Machine-learning estimates, not calculations

Calculations on interstitial germanium diffusion in Al2O3 in R-3c (corundum, charge +2) with ML-estimated r2SCAN yield a kinetic barrier to long-range diffusion of 2.51 eV.
With ML-predicted HSE06, we obtain for Ge on Zn's site next to Ta on Zn's site in crystalline InGaZnO4, with Ga and Zn ordered in rows a defect-pair binding energy for Ge_Zn(+2) + Ta_Zn(+1) + e⁻ → Ge_Zn–Ta_Zn(+2) of -0.45 eV.
Calculations on the K_i-K_i complex in α-quartz SiO2 in P3221 with ML-predicted HSE06 yield an equilibrium binding energy at the conduction band's bottom of -0.3 eV.
Calculations on Si in place of one Hf atom beside an As_O substitution in monoclinic HfO2 with ML-predicted HSE06 yield a binding energy (positive if they attract) (between neutral defects) of 1.93 eV.
With ML-predicted HSE06, we obtain for a complex of a Ba_Ga substitution and gallium in place of one phosphorus atom in zinc-blende GaP (remark: shallow levels aren't counted) a location of ε(-2/-3) above the valence band edge of 1.94 eV.
Calculations on the Co_i-Na_i complex in rutile GeO2 with ML-predicted HSE06 (remark: shallow levels aren't counted) yield a position of the +3/+2 level above the VBM of 1.93 eV.
With ML-predicted HSE06, we obtain for the Ti_Mo-Li_i pair in 2H-MoS2 in P63/mmc a charge-conserving binding energy for Ti_Mo(-1) + Li_i(+1) → Ti_Mo–Li_i(0) of 0.48 eV.
Calculations on Ge replacing a Ce atom next to a Na_i interstitial in ceria (CeO2) with estimated HSE06 (remark: shallow levels aren't counted) yield a +1/-1 transition level relative to the CBM (downward) of 0.58 eV.